1. orthorhombic TaRhSr₄O₈ (Cmmm), nitrogen atom occupying an oxygen lattice site, in the growth environment that most promotes this defect: ML-r2SCAN with HSE06 band edges (remark: further charges may be stable) defect formation energy ΔHD,q (q = +1, EF = EV) 2.20 eV